# A fitted model's guesses (not simulated directly)

With ML-r2SCAN, we obtain for the tetragonal InGaP2 (0 0 1) surface (P-4m2) a surface energy γ of 1.00 J/m². Calculations on K2MnF5 (C2/c) with ML-r²SCAN+U yield a CBM effective mass of 19.7 m₀. Calculations on an Al_{Sn} center in monoclinic Ag2HgSnSe3S (Cm) with ML-r²SCAN with HSE06 band edges (remark: further charges may be stable) yield a (0/1-) defect level above the top of the valence band of 0.03 eV. With ML-RPBE, we obtain for the monoclinic LiMnSe2 (1 1 1) surface (P2/m) a DFT-RPBE adsorption energy E_ads of H of 0.20 eV. Calculations on the rhombohedral HgMg2Te3 (01-12) surface (R32) with ML-r²SCAN+rVV10 yield a valence band maximum below the vacuum level of 5.77 eV. Calculations on the InGaAs2/Ba0.8Nb0.2O1.3 interface with ML-r²SCAN with hybrid band edges (remark: a learned potential made the glass; this method failed a lab check) yield a conduction-band offset ΔE_c (Ba0.8Nb0.2O1.3 relative to InGaAs2) of 2.15 eV. With ML-r2SCAN, we obtain for Au3Pt on top of ZrO2 (remark: a learned potential made the glass) an ideal work of separation with unrelaxed surfaces of 0.69 J/m². With ML-r²SCAN+rVV10 with HSE06 band edges, we obtain for the ML SnSe2/In(001) interface (remark: this method failed a lab check) an n-type Schottky barrier of 0.05 eV. With ML-r2SCAN, we obtain for amorphous SiO2/HfO2 with an oxide layer of P, at 3.6×10¹⁴ cations/cm² (remark: a learned potential made the glass; this method failed a lab check; the HfO2 is largely crystalline) a ΔV_th of -0.478 V. With ML-r²SCAN+rVV10, we obtain for monolayer PtSe2 on ZrTe2 a work of separation without relaxation of 0.26 J/m². Calculations on the (015) surface of Na12Pr9Zn6Ge12Au10 (Immm) with ML-r2SCAN yield a surface energy γ of 0.77 J/m². Calculations on Mo as a dilute alloying solute in body-centered cubic vanadium with ML-r2SCAN yield a heat of solution ΔH_sol from the pure element of -0.25 eV. With ML-r2SCAN, we obtain for monoclinic HfSc2CuIr2 (C2/m) a compression modulus of 153 GPa. With ML-r²SCAN+rVV10, we obtain for monoclinic RhIr2S5 (Pm) a predicted bandgap of 0.00 eV. Calculations on monoclinic K2Mo3Se18 (P21) with ML-r2SCAN (remark: without LO-TO splitting) yield a top zone-centre optical mode of 325 cm^-1. Calculations on a-Se0.71Mg0.29 with ML-r²SCAN with HSE06's shift (remark: a learned potential made the glass; this method failed a lab check) yield a predicted Tauc gap of 2.01 eV. With ML-RPBE, we obtain for the monoclinic La4Al9Zn27Rh8 (3 2 0) surface (P2/m) a DFT-RPBE adsorption energy E_ads of H of -0.34 eV. With ML-r²SCAN with HSE06 band edges, we obtain for a Sb_{Ge} center in monoclinic Pb3GeO5 (P21) (remark: further charges may be stable) a (0/1-) defect level above the top of the valence band of 2.20 eV. Calculations on hexagonal Ga2BP3O12 (P63/m) with ML-r2SCAN yield a high-frequency dielectric constant ε_∞ (r2SCAN) of 2.72. With ML-r2SCAN, we obtain for the orthorhombic Sr6Rh5 (0 1 0) surface (Pnnm) a surface energy γ of 0.60 J/m². Calculations on Cu10Ge2Bi12RhS2 (C2/m) with ML-r2SCAN yield a predicted bandgap of 0.00 eV. With ML-r²SCAN+U, we obtain for monoclinic lithium metavanadate (C2/c) a CBM effective mass of 8.2 m₀. Calculations on a V_{F} center in monoclinic AsOF (P21/m) with ML-r²SCAN+rVV10 with HSE06 band edges (remark: further charges may be stable) yield a (0/1-) defect level above the top of the valence band of 3.28 eV. Calculations on the tetragonal BaSnAs2 (2 1 1) surface (I4/mcm) with ML-r²SCAN+rVV10 yield a surface energy γ of 0.66 J/m². With ML-r2SCAN, we obtain for the (100) surface of Cs6BaI8 (Fm-3m) a surface energy γ of 0.10 J/m². With ML-r2SCAN, we obtain for tetragonal FeRh2Ir9 (P4/mmm) an ω_p of 5.10 eV. With ML-r2SCAN, we obtain for monoclinic Ba2Zn2O2TeSe (P2/c) a compression modulus of 47.2 GPa. With ML-r²SCAN+rVV10, we obtain for the orthorhombic BaNiSe2 (0 1 0) surface (Pmc21) (from the bulk band edges) a valence band maximum below the vacuum level of 4.41 eV. Calculations on a-Al0.49Si0.39Sc0.12O1.7 with ML-r2SCAN (remark: a learned potential made the glass) yield a predicted band gap E_g including band-tail states of 4.32 eV. With ML-r²SCAN+rVV10, we obtain for the monoclinic La6Ge2Y3Se (0 1 0) surface (C2/m) a vacuum work function of 2.92 eV. Calculations on monolayer SnS2 on TaC(100) with ML-r²SCAN+rVV10 yield a work of separation without relaxation of 1.32 J/m². Calculations on Al3Sc(111)/NaTaO3(001) with ML-r²SCAN+rVV10 with HSE06 band edges yield an n-type Schottky barrier of -0.04 eV.